amorphous antimony-tellurium-selenium (25 at.% Sb, 36 at.% Te and 39 at.% Se) by ML-r²SCAN+D3 (remark: a learned potential made the glass) -> E_form -0.04 eV atom⁻¹
Sr2MgSe4 (space group P-1) by ML-r²SCAN+rVV10 -> E_f -1.69 eV atom⁻¹
Si3Se4 (space group C2/m) by ML-r2SCAN meta-GGA -> estimated Eg 0.05 eV
LiAsP2O8 (space group P-3) by ML-r2SCAN meta-GGA -> electron effective mass m* 1.46 m_e